formula & symmetry & case & functional & vacuum work function [eV] \\
\hline
(101)-oriented Y$_{2}$FeAl$_{8}$ surface & P4/mmm, #123 & - & ML-DFT-PBEsol & 3.77 \\
(10$\bar{1}$4)-oriented CuMgIn$_{4}$S$_{8}$ surface & R3m, #160 & - & ML-DFT (r2SCAN) & 5.97 \\
Zr8Be4Ni3Ag9 & P63/mmc & (10-11) surface & ML-DFT (r2SCAN) & 3.87 \\
(110)-oriented Sc$_{3}$BiO surface & Pm$\bar{3}$m, #221 & - & ML-r2SCAN+rVV10 & 3.27 \\
Ca3Ag & Pnma & (111) surface & ML-DFT (r2SCAN) & 2.78 \\
LaCo4B4 & P42/n & (120) surface & ML-DFT (r2SCAN) & 3.74 \\
(001)-oriented Ir$_{3}$Rh surface & Cmcm, #63 & - & ML-DFT (r2SCAN) & 5.42 \\
PdCu2Ag & P4/mmm & (102) surface & ML-DFT (r2SCAN) & 4.66 \\